Crystal, Symmetry, Theory, Remark, ω_max(Γ) [cm⁻¹]
FeIr₃Pd₇S₁₀, P-31c, ML-r2SCAN meta-GGA, without LO-TO splitting, 422
O₅ReY, C222₁, ML-PBE0, without LO-TO splitting, 1033
Co₃₆NPt₃Si₉, R3m, ML-r2SCAN meta-GGA, without LO-TO splitting, 452
FeGaMn₂O₆, P1, ML-r2SCAN+U, without LO-TO splitting, 647